Values estimated by a neural network (not first-principles results):

Q: What does ML-r2SCAN give for calcium scandium germanide (CaSc$_{4}$Ge$_{2}$) [P2/m]?
A: The CIE L* is 73.0.

Task: estimate the ML-r2SCAN result for lanthanum hafnium yttrium phosphide (La$_{2}$HfYP$_{4}$) [P2/m].
Answer: CIE L* 66.7

Task: estimate the ML-r2SCAN result for HfCo5AgGe2Pt5 [F-43m].
Answer: CIE L* 78.8

Task: estimate the ML-r2SCAN result for the Ba-Rh-Pd-Zn compound Ba$_{2}$RhPd$_{6}$Zn [C2/m].
Answer: CIE L* 78.7

Task: estimate the ML-r2SCAN result for the Pd-Zn-Au compound PdZn$_{2}$Au [F$\bar{4}$3m].
Answer: CIE L* 87.8

Q: What does ML-r2SCAN give for the Zr-Fe-Ni compound Zr$_{3}$Fe$_{2}$Ni [P4/mmm]?
A: The CIE L* is 76.6.

Q: What does ML-r2SCAN give for the La-Ga compound La$_{2}$Ga [Pnma]?
A: The CIE L* is 82.6.

Task: estimate the ML-r2SCAN result for Ti$_{3}$BC [Pm$\bar{3}$m].
Answer: CIE L* 75.1

Q: What does ML-r2SCAN give for strontium zinc silver nitride (Sr$_{2}$ZnAgN) [P4/mmm]?
A: The CIE L* is 60.7.

Task: estimate the ML-r2SCAN result for the Ba-Ni-Sc compound Ba$_{2}$Ni$_{2}$Sc [Pnna].
Answer: CIE L* 76.7

Q: What does ML-r2SCAN give for AgAu2Al6 [R-3m]?
A: The CIE L* is 67.2.

Q: What does ML-r2SCAN give for LaMg6Al8Co10Ge6 [Fdd2]?
A: The CIE L* is 74.6.

Q: What does ML-r2SCAN give for the Sc-Zn-Au compound Sc$_{3}$ZnAu$_{2}$ [P4/mmm]?
A: The CIE L* is 69.8.

Task: estimate the ML-r2SCAN result for TbFe4C [Im-3m].
Answer: CIE L* 76.8

Q: What does ML-r2SCAN give for the Y-Os-Ni compound Y$_{4}$Os$_{3}$Ni [P4/mmm]?
A: The CIE L* is 74.5.

Task: estimate the ML-r2SCAN result for SrTeMg3 [Cmcm].
Answer: CIE L* 79.2

Q: What does ML-r2SCAN+rVV10 give for the Cr-Ni-Bi compound CrNiBi$_{2}$ [Cmcm]?
A: The CIE L* is 78.5.

Task: estimate the ML-r2SCAN+rVV10 result for CaSr2SiO [P4/mmm].
Answer: CIE L* 66.2

Task: estimate the ML-r2SCAN result for the Sc-Cu-Bi compound ScCu$_{3}$Bi$_{4}$ [Immm].
Answer: CIE L* 82.6

Task: estimate the ML-r2SCAN result for the Rh-Ir-Pt compound Rh$_{8}$Ir$_{2}$Pt [C2/m].
Answer: CIE L* 92.0

Q: What does ML-r2SCAN give for NaAg5In [I-4m2]?
A: The CIE L* is 92.4.

Q: What does ML-r2SCAN give for BaPt2In2 [P4/nmm]?
A: The CIE L* is 81.6.

Q: What does ML-r2SCAN give for the Ba-Pt-Sn-In compound Ba$_{2}$Pt$_{4}$SnIn$_{3}$ [P4mm]?
A: The CIE L* is 80.8.

Q: What does ML-r2SCAN give for Cr3GeC2 [P63/mmc]?
A: The CIE L* is 76.3.